Estimates only: a machine-learned model predicted what each named method would give, and no value below is a calculation or measurement. Some random noise has been added.

At the estimated HSE06 level, the pairwise binding energy for the nearest-neighbour pair of the Co interstitial and an extra Ag atom between lattice sites in SiGe, ordered as zinc blende (the real alloy is random) (remark: all defects neutral) is about 0.9 eV.
What does estimated r2SCAN give for the minimum segregation energy (interface minus semiconductor interior, at the most favourable site) of substitutional Sb on the Si site at an interface site in the CuAl/Si(111) stack (remark: an idealized interface)? about -1.0 eV.
Estimated pair dissociation energy (energy needed to split the neutral pair into isolated neutral defects) for Mg on a host lattice site and substitutional Na on the Si site on neighbouring sites in Si (estimated HSE06): 1.68 eV.
For the relaxed interfacial work of separation for the TiAl(101)/La2SiO5(-101) (X1 oxyorthosilicate structure) junction incorporating 3.5 N atoms per square nanometre (remark: not checked against measurements), the estimated r2SCAN value is about 1.0 J/m².
Going by estimated HSE06, the defect binding energy (pair and separate parts all uncharged, positive means bound) for one Cu atom in an interstitial position in the first coordination shell of a single Fe atom replacing Ge in SiGe (F-43m) should be 2.0 eV.
The interfacial work of separation for the Ti(0001)/ZnF2(100) (rutile structure) boundary decorated with an amount of S equivalent to 1/2 ML (remark: this method has passed no lab check, and failed one on pairs that react), according to estimated r2SCAN+rVV10, is about 1.82 J/m2.
If you need the separation energy per unit area (after relaxation, impurity kept on the side that minimizes the energy) for a layer of TiN(001) on a substrate of fluorite-type SrF2(110) with 6.4 atoms of Al per square nanometre sandwiched between them (remark: not checked against measurements), estimated r2SCAN gives 0.3 J/m2.
In the estimated r2SCAN description of an interface holding O at an areal density of 6.3 nm^-2 between Co(0001) and ZrSiO4(100) (zircon structure) (remark: not checked against measurements), the work of separation (relaxed, with the impurity staying on whichever surface gives the lower energy) is 0.0 J/m2.
This section concerns a single N interstitial paired with one Cl atom in an interstitial position at nearest-neighbour distance in SnO, whose defect binding energy (pair and separate parts all uncharged, positive means bound) in estimated HSE06 is 0.8 eV.
Question: For an interface holding 1.1e15 atoms/cm² of C between Rh(001) and HfO2(001) (tetragonal zirconia structure) (remark: this method failed a lab check: a work of adhesion's change between two substrates), what is the work of adhesion (energy per area to part the interface into relaxed surfaces, leaving the impurity where the energy is lower) in estimated r2SCAN+rVV10? Answer: 1.0 J/m2.
For a dopant-vacancy complex of composition In4V in germanium with the C interstitial attached, the interstitial trapping energy (energy before capture minus energy after, neutral charge states throughout) at the estimated HSE06 level of theory is about 2.83 eV.
In the case of a vacancy decorated with three In and one C on adjacent substitutional sites in germanium, the overall cluster binding energy (all species neutral, positive when more stable than the fully separated parts) from estimated HSE06 is about 2.7 eV.
Our estimated HSE06 estimate of the binding energy for a pair of adjacent defects in SiC (P63mc) comprising a single Ag interstitial and the Ta_i defect (remark: all defects neutral) is about 2.2 eV.
The value we adopt for the estimated HSE06 neutral binding energy (referenced to the two isolated neutral defects, positive if pairing is favoured) of a complex of the Pd interstitial and Cl on the Ge sublattice at nearest-neighbour separation in germanium is 1.88 eV.
With the estimated r2SCAN functional, the work of separation (relaxed separated slabs minus the joined interface, per unit area, with the impurity on its preferred side) for the Al(001)-on-orthorhombic perovskite-type LaScO3(100) interface carrying Cl at 6.6 atoms per nm² (remark: not checked against measurements) works out to about 1.27 J/m2.
